Surrogate-model predictions

[ML-HSE] β-Si3N4, Na interstitial adjacent to the N self-interstitial: E_bind (positive means attraction) for EF = Ev + Eg/2 = 1.53 eV
[estimated HSE] α-quartz SiO2 [P3221], interstitial Li next to interstitial Na (remark: shallow levels aren't counted): E(2+/0) - E_VBM = 5.12 eV
[ML-HSE] c-BAs, As vacancy defect adjacent to an Y-for-B substitution: E_bind (positive means attraction) for Y_B^{0} + Vac_As^{-} → (Y_B-Vac_As)^{-} = 2.26 eV
[ML-estimated HSE] Si-I, Cu interstitial adjacent to an Ag substitutional (remark: shallow levels aren't counted): E(0/-) - E_VBM = 0.75 eV
[ML-HSE] monoclinic HfO2, Si-for-O substitution adjacent to a Re-for-Hf substitution (remark: shallow levels aren't counted): E(3+/2+) - E_VBM = 2.49 eV
[ML-estimated HSE] zinc blende SiGe [F-43m, cubic], Pd-for-Si substitution adjacent to an Ag-for-Ge substitution, ordered alloy: E_bind (positive means attraction) for Ag_Ge^{0} + Pd_Si^{0} → (Ag_Ge-Pd_Si)^{0} = 1.04 eV
[estimated HSE] Ga2O3 [C2/m, monoclinic], interstitial vanadium diffusion, β-phase, +5 charge state: migration barrier = 1.4 eV
[ML-estimated HSE] rhombohedral LaAlO3 [R-3c], Ga on La's site next to Ti on La's site (remark: shallow levels aren't counted): E_CBM - E(3+/2+) = 5.29 eV
[estimated r²SCAN] Cu2O [Pn-3m, cubic], interstitial W (W_i) diffusion, cuprite, +4 charge state: migration barrier = 1.04 eV
[ML-estimated HSE] B4 ZnO, Sc-for-Zn substitution adjacent to a Fe-for-Zn substitution (remark: shallow levels aren't counted): E(2+/+) - E_VBM = 1.29 eV
[surrogate HSE] monoclinic ZrO2, Zr vacancy defect adjacent to a Re-for-Zr substitution: E_bind (positive means attraction) for Re_Zr^{3+} + Vac_Zr^{-} → (Re_Zr-Vac_Zr)^{2+} = 1 eV
[ML-predicted HSE] 4H-SiC, P-for-Si substitution adjacent to an Ag-for-C substitution: E_bind (positive means attraction) for p-type limit, EF = Ev = 0.04 eV